## Sr$_{3}$Rh$_{2}$Zn in R-3c
ML-r2SCAN meta-GGA results
formation energy: -0.29 eV atom⁻¹

## Y$_{2}$OsAl$_{3}$ in P6$_{3}$/mmc
ML-r2SCAN meta-GGA results
formation energy: -0.62 eV atom⁻¹

## Nb$_{9}$V$_{3}$Ag$_{3}$Pt in P422
ML-r2SCAN meta-GGA results
formation energy: -0.01 eV atom⁻¹

## Ba$_{4}$Mg$_{2}$Sc$_{5}$Ag$_{8}$Rh$_{5}$ in Pbcm
ML-r2SCAN meta-GGA results
formation energy: -0.41 eV atom⁻¹

## ZnMoRh$_{6}$ in P4/mmm
ML-r2SCAN meta-GGA results
formation energy: -0.24 eV atom⁻¹

## Tl$_{3}$Ce$_{2}$AcS$_{6}$ in C2/m
ML-r2SCAN+rVV10 results
formation energy: -1.72 eV atom⁻¹

## ordered Hf$_{2.5}$Zr$_{0.5}$C$_{2}$ in C2/m
ML-r2SCAN meta-GGA results
formation energy: -0.83 eV atom⁻¹

## Y$_{3}$AlS$_{6}$ in Cmc2$_{1}$
ML-optB86b-vdW results
formation energy: -2.01 eV atom⁻¹

## HfZr2ScNb2Ga18 in Cmmm
ML-r2SCAN meta-GGA results
formation energy: -0.41 eV atom⁻¹

## K$_{3}$AgTe$_{2}$ in R-3c
ML-r2SCAN+rVV10 results
formation energy: -0.93 eV atom⁻¹

## Sc$_{5}$Cu$_{3}$ in P4/mmm
ML-r2SCAN meta-GGA results
formation energy: -0.16 eV atom⁻¹

## Si$_{11}$As$_{7}$ in P2/m
ML-r2SCAN meta-GGA results
formation energy: -0.07 eV atom⁻¹

## GdInO$_{2}$ in R-3m
ML-r2SCAN+rVV10 results
formation energy: -2.58 eV atom⁻¹

## Hf$_{5}$CuPt$_{4}$ in P4/mmm
ML-r2SCAN meta-GGA results
formation energy: -0.86 eV atom⁻¹

## LaY$_{3}$O$_{6}$ in C2/m
ML-r2SCAN meta-GGA results
formation energy: -3.78 eV atom⁻¹

## Ta$_{5}$Nb$_{2}$Mn in Pbam
ML-r2SCAN meta-GGA results
formation energy: 0.04 eV atom⁻¹